# Learned estimates of DFT results for possibly hypothetical materials (not first-principles results)

When the (100) face of tetragonal PdAlSe2 in I-42d (from the bulk band edges) is calculated with ML-HSE06, the electron affinity is 4.84 eV.
When the (010) surface of Sr2P2O7 in Pnma (from the bulk band edges) is calculated with ML-r2SCAN, the electron affinity is -0.22 eV.
We ran ML-HSE06 on the (10-11) face of hexagonal TmScO3 in P6_3/mmc (from the bulk band edges) (remark: 4f levels left out) and found that its electron affinity is 1.05 eV.
When the (0001) surface of SrGa2S4 in R-3 (from the bulk band edges) is calculated with ML-HSE06, the electron affinity is 1.85 eV.